Estimated by a model fitted to DFT

surrogate r2SCAN+rVV10 predicts that P42/nmc ZrO2(101) on I41/amd LuVO4(100) has an interface separation energy of 1.37 J/m².